# Approximate values from a learned model for real and hypothetical materials

When hexagonal ZrZnBi2 in P6mm is calculated with ML-r2SCAN+rVV10, the rigidity modulus is 32.9 GPa.